Surrogate-model predictions

silicon, extra Cr atom between lattice sites and an extra Cl atom between lattice sites side by side by ML-predicted HSE06 => binding energy at E_F = mid-gap 0.43 eV
3C-SiC (F-43m), Sb substituting for Si with Zn on the Si sublattice as its nearest neighbour by ML-predicted HSE06 => binding energy (positive if they attract) (Fermi level at mid-gap) 0.89 eV